Estimates for ideal, clean interfaces

Task: estimate the ML-predicted r2SCAN+rVV10 result for a film of LaRh₂ (111) on NbTe₄ (111).
Answer: work of separation 2.3 J/m²

Q: What does ML-predicted r2SCAN+rVV10 give for a film of Pd₃S (001) on MgO (100) (remark: this method failed a lab check: work of separation)?
A: The work of separation is 0.9 J/m².